compound; symmetry; functional; K_0 [GPa]
CsNaAg2Te2; P-3m1; ML-r2SCAN+rVV10; 30